Estimates for ideal, clean interfaces

RbI(100) [Fm-3m] on top of CuCl(110) [F-43m]
functional: ML-r²SCAN+rVV10
work of separation: 0.19 J m⁻²

interface between Cu3Au(111) and SnO2-terminated BaSnO3(001)
functional: ML-r²SCAN+rVV10
remark: this method failed a lab check: a work of adhesion's change between two substrates
work of separation: 1.44 J m⁻²